A fitted model's guesses for real and hypothetical materials (not calculations)

Crystal & Symmetry & Theory & Hole effective mass in the ab plane [m₀] \\
\hline
Rb3Nb3Se6(BSe3)2 & P31m, trigonal & ML-DFT (r2SCAN) & 2.4 \\
K2HfI4Br2 & I4/mmm, tetragonal & ML-r2SCAN+rVV10 & 1.0 \\